Surrogate-model predictions

Calculations on TiTc (110) (Pm-3m) on K2S (110) (Fm-3m) with ML-predicted r2SCAN+rVV10 (remark: this method failed a lab check: work of separation) yield a work of separation W_sep of 1.05 J/m2. With ML-predicted r2SCAN+rVV10, we obtain for Ni3Se2 (10-11) (R32) on NaScO2 (10-11) (R-3m) (remark: this method failed a lab check: work of separation) a work of separation W_sep of 0.55 J/m2. With ML-predicted r2SCAN+rVV10, we obtain for Cr3Si (100) (Pm-3n) on TaC (100) (Fm-3m) a work of separation W_sep of 3.77 J/m2. Calculations on RbTbS2 (10-14) (R-3m) on ZrS3 (001) (P2_1/m) with ML-predicted r2SCAN+rVV10 yield a work of separation W_sep of 0.29 J/m2. With ML-predicted r2SCAN+rVV10, we obtain for ZrRu (110) (Pm-3m) on PdS (101) (P4_2/m) (remark: this method failed a lab check: work of separation) a work of separation W_sep of 3.11 J/m2. Calculations on Rh (001)/rock salt-structured TaN (110) with ML-predicted r2SCAN+rVV10 (remark: this method has passed no lab check, and failed one on pairs that react) yield a work of separation W_sep of 5.23 J/m2. Calculations on V3B2 (110) (P4/mbm) on Ag2SeO4 (001) (Fddd) with ML-predicted r2SCAN+rVV10 (remark: this method failed a lab check: work of separation) yield a work of separation W_sep of 5.33 J/m2. With ML-predicted r2SCAN+rVV10, we obtain for CoSi (110) (P2_13) on Ta5Ge3 (110) (I4/mcm) a work of separation W_sep of 3.84 J/m2. With ML-predicted r2SCAN+rVV10, we obtain for Nb (110) (Im-3m) on Y3GaO6 (110) (Cmc2_1) (remark: this method failed a lab check: work of separation) a work of separation W_sep of 1.46 J/m2. Calculations on Ta2Te3 (20-1) (C2/m) on GaAs (110) (F-43m) with ML-predicted r2SCAN+rVV10 (remark: this method failed a lab check: work of separation) yield a work of separation W_sep of 0.26 J/m2. With ML-predicted r2SCAN+rVV10, we obtain for Mo3Si (110) (Pm-3n) on BaTiO3 (110) (P4mm) (remark: this method failed a lab check: work of separation) a work of separation W_sep of 2.11 J/m2. With ML-predicted r2SCAN+rVV10, we obtain for CuSe2 (010) (Pnnm) on Y3Ge4 (001) (Cmcm) a work of separation W_sep of 2.02 J/m2. With ML-predicted r2SCAN+rVV10, we obtain for Ti3InN (100) (Pm-3m) on RbDyS2 (0001) (R-3m) (remark: this method failed a lab check: work of separation) a work of separation W_sep of 0.29 J/m2. Calculations on Cu2ZnSiTe4 (001) (I-42m) on ZnTe (100) (F-43m) with ML-predicted r2SCAN+rVV10 yield a work of separation W_sep of 0.81 J/m2. Calculations on TiAl (101) (P4/mmm) on Ag (100) (Fm-3m) with ML-predicted r2SCAN+rVV10 yield a work of separation W_sep of 2.63 J/m2. Calculations on P63/mmc Ti(0001) on I41/a SrZnF4(101) with ML-predicted r2SCAN+rVV10 (remark: this method failed a lab check: work of separation) yield a work of separation W_sep of 2.48 J/m2. Calculations on Pt (111)/brookite-structured TiO2 (001) with ML-predicted r2SCAN+rVV10 (remark: this method failed a lab check: a work of adhesion's change between two substrates) yield a work of separation W_sep of 1.18 J/m2. With ML-predicted r2SCAN+rVV10, we obtain for VIr3 (110) (Pm-3m) on Pd7Se2 (100) (P2_1/c) a work of separation W_sep of 3.98 J/m2. With ML-predicted r2SCAN+rVV10, we obtain for Mo (100) (Im-3m) on CuInS2 (110) (I-42d) (remark: this method failed a lab check: work of separation) a work of separation W_sep of 2.78 J/m2. With ML-predicted r2SCAN+rVV10, we obtain for W5Si3 (110) (I4/mcm) on NbTe4 (110) (P4/mcc) a work of separation W_sep of 2.01 J/m2. With ML-predicted r2SCAN+rVV10, we obtain for Sc5Ge3 (10-10) (P6_3/mcm) on KMgF3 (100) (Pm-3m) (remark: this method failed a lab check: work of separation) a work of separation W_sep of 0.89 J/m2. Calculations on ErAs (100) (Fm-3m) on Ta3N5 (001) (Cmcm) with ML-predicted r2SCAN+rVV10 (remark: this method failed a lab check: work of separation) yield a work of separation W_sep of 1.44 J/m2. With ML-predicted r2SCAN+rVV10, we obtain for P63/mmc Zn(0001) on Pnma Ca2SiO4(100) (remark: this method failed a lab check: work of separation) a work of separation W_sep of 0.8 J/m2. Calculations on AlB2 (10-12) (P6/mmm) on NdBO3 (011) (Pnma) with ML-predicted r2SCAN+rVV10 (remark: this method failed a lab check: work of separation) yield a work of separation W_sep of 1.24 J/m2.